ML estimates for materials that may not exist:

Crystal  Space group  System  Functional  Remark  Result
Sc3Co4Pd2In2Sn  Immm  (110) surface  ML-r2SCAN  -  work function Φ 3.98 eV
Hf3Au3As2P  P-62m, no. 189  -  ML-r2SCAN  -  predicted band gap 0.00 eV
Rb2Sm2As2O7  P-3m1, no. 164  -  ML-r2SCAN  -  ion-clamped dielectric constant 3.41
Ga2AsP(110)–WIr3 interface  -  -  ML-r2SCAN  -  specific interfacial energy 1.24 J/m2
PbAs2Te4 homobilayer  -  -  ML-r2SCAN+rVV10  this method failed a lab check  ideal work of separation 0.342 J/m2
PtH(OH)  P3m1, no. 156  -  ML-r2SCAN+rVV10  -  compression modulus 65 GPa
amorphous SiO2/HfO2 with an oxide layer of 75% Gd and 25% Y  -  -  ML-r2SCAN  a learned potential made the glass; this method failed a lab check; the HfO2 is largely crystalline  Vth shift -0.439 V
AgInSeS  Cc  F on Se's site  ML-r2SCAN+rVV10 with HSE06 band edges  further charges may be stable  transition level ε(+1/0) measured from the VBM 1.20 eV
glassy 42.9Al2O3-57.1ZnO (mol%)  -  -  ML-r2SCAN+rVV10  a learned potential made the glass  modulus of elasticity in tension 121 GPa
In0.375Ga0.625As0.375Sb0.625/InP interface (substrate: GaSb(001))  -  -  ML-HSE06 + SOC  this method failed a lab check  conduction-band edge of InP above that of In0.375Ga0.625As0.375Sb0.625 0.03 eV
PbAm2O5  Cmcm, no. 63  -  ML-HSE06  -  predicted band gap 1.26 eV
I-42d AgGaTe2(110)/Pm-3m BaPtO3(110) interface  -  -  ML-r2SCAN+rVV10 with HSE06 band edges  -  valence-band edge of AgGaTe2 above that of BaPtO3 1.19 eV
ordered W0.8125Mo0.1875  Amm2, no. 38  -  ML-r2SCAN  -  plasma frequency 7.09 eV
antiperovskite Na3OCl  -  sodium vacancy defect, at the defect's most favorable μ limit  ML-r2SCAN+rVV10 with HSE06 band edges  further charges may be stable  energy of defect formation with the Fermi level at the gap centre 0.72 eV
interface between crystalline Ta3NbC4 and a-HfO2  -  -  ML-r2SCAN  a learned potential made the glass  unrelaxed W_sep 1.88 J/m2
In0.0625Al0.5Ga0.4375As0.875P0.125/Cd0.3125Mg0.6875S0.3125Se0.6875 on GaAs(110)  -  -  ML-HSE06 + SOC  this method failed a lab check  conduction-band edge of Cd0.3125Mg0.6875S0.3125Se0.6875 above that of In0.0625Al0.5Ga0.4375As0.875P0.125 -0.39 eV